Estimates, from a fitted model

O7Te2 sample notes — ML-estimated formation enthalpy should be -0.86 eV/atom.

Under ambient conditions, GeSe7Tl4 has an ML-estimated formation enthalpy of -0.28 eV/at..

As a reference point, Ir6KNdSe11 has an ML-estimated formation enthalpy of -0.66 eV/atom.

The tabulated ML-estimated formation enthalpy of MgCl3 is -1.74 eV per atom.

The ML-estimated enthalpy of formation ΔH_f of Na8Be3NiF16 lies near -3.08 eV/atom.

Thanks — so CoS4Sb2 has an ML-estimated formation enthalpy of -0.35 eV/atom, right?

Keep in mind that the ML-estimated formation enthalpy of AgBr6KSn is -0.96 eV/atom.

As discussed, the ML-estimated formation enthalpy of Ba2FeGe is -0.38 eV/atom.